Surrogate-model predictions

{"compound": "Ti-ended 211 MAX-structured Ti2GaC(0001)–AgMg(110) interface", "method": "estimated r²SCAN+rVV10", "remark": "this method has passed no lab check, and failed one on pairs that react", "work of separation [J/m²]": 3.1}
{"compound": "film of Pt3Ge(211) on MnIr(101)", "method": "estimated r²SCAN+rVV10", "work of separation [J/m²]": 3.9}
{"compound": "film of LaRu2(100) on Bi2SiO5(110)", "method": "estimated r²SCAN+rVV10", "remark": "this method failed a lab check: work of separation", "work of separation [J/m²]": 2.9}
{"compound": "R-3 CaSnF6(01-12) on R-3m CdCN2(01-12)", "method": "estimated r²SCAN+rVV10", "work of separation [J/m²]": 0.4}
{"compound": "Fd-3m LaNi2(110) on Pm-3n V3Sb(100)", "method": "estimated r²SCAN+rVV10", "work of separation [J/m²]": 3.1}
{"compound": "film of Ti3O(0001) on Cu3Au(100)", "method": "estimated r²SCAN+rVV10", "work of separation [J/m²]": 4.4}
{"compound": "film of Mo2N(101) on TiRu(100)", "method": "estimated r²SCAN+rVV10", "work of separation [J/m²]": 5.2}
{"compound": "film of BaAl2O4(0001) on Er2O2Se(0001)", "method": "estimated r²SCAN+rVV10", "work of separation [J/m²]": 1.5}
{"compound": "F-43m TiCoSb(110) on Pnma CaSc2O4(001)", "method": "estimated r²SCAN+rVV10", "work of separation [J/m²]": 1.3}
{"compound": "film of NiAs(10-11) on Ti2InN(10-10)", "method": "estimated r²SCAN+rVV10", "work of separation [J/m²]": 2}
{"compound": "film of AgScSe2(10-12) on SrGa4O7(100)", "method": "estimated r²SCAN+rVV10", "work of separation [J/m²]": 1.3}
{"compound": "film of Nb3Sn(100) on Zr2InN(0001)", "method": "estimated r²SCAN+rVV10", "work of separation [J/m²]": 3.6}
{"compound": "Fd-3m TiW(100) [bcc (100)] on P63/mmc Ru(0001)", "method": "estimated r²SCAN+rVV10", "work of separation [J/m²]": 5.1}
{"compound": "Fdd2 Y3Ge5(001) on I4/mmm Ba3In2O6(001)", "method": "estimated r²SCAN+rVV10", "remark": "this method failed a lab check: work of separation", "work of separation [J/m²]": 0.7}
{"compound": "film of Pd(100) on V3Sb(100)", "method": "estimated r²SCAN+rVV10", "work of separation [J/m²]": 4.4}
{"compound": "film of NbRh3(100) on AuZn(111)", "method": "estimated r²SCAN+rVV10", "work of separation [J/m²]": 3.7}